| compound | symmetry | case | method | specific surface energy [J/m²] |
|---|---|---|---|---|
| TiTa6V | Pm-3 | (1 1 0) surface | ML-r²SCAN | 2.70 |